Properties predicted by machine learning for materials that may not exist (not simulated directly)

AuF$_4$Rb (Cmc2$_1$)
functional: ML-r²SCAN+rVV10
cohesive energy E$_c$: 3.3 eV per atom

Nb$_3$Pt$_4$Y (P4/mmm)
functional: ML-r2SCAN meta-GGA
C$_{33}$: 358 GPa